{"compound": "Ti8ZnSb2", "space_group": "C2221", "method": "ML-r²SCAN+rVV10, from the Fermi surface", "mean intraband plasma frequency [eV]": 1.63}
{"compound": "aluminum nitride (000-1) with an Y₃Si₅ overlayer", "method": "ML-r2SCAN", "interfacial energy [J/m^2]": 1.40}
{"compound": "SnCdB₂P₂N₂", "space_group": "Pnma, no. 62", "method": "ML-r2SCAN", "electronic dielectric permittivity εel (r2SCAN meta-GGA)": 8.1}
{"compound": "K11Rb3Ta12S2O43", "space_group": "P-1", "method": "ML-r2SCAN", "mh* [m₀]": 21.9}